According to ML-HSE, C on O's site in LiTaO2 (P63/mmc) (remark: further charges may be stable) has a transition level above valence band (0/-1) of 0.67 eV.

According to ML-r2SCAN with HSE06 band edges, O_i in K2MgO2 (Pbcn) (remark: further charges may be stable) has a transition level above valence band (0/-1) of 2.73 eV.

According to ML-r2SCAN with HSE06 band edges, O_As in chalcopyrite MgGeAs2 (remark: further charges may be stable) has a transition level above valence band (0/-1) of 0.72 eV.

According to ML-r2SCAN with HSE06 band edges, F on O's site in AlAsO4 (P3121) (remark: further charges may be stable) has a transition level above valence band (0/-1) of 3.83 eV.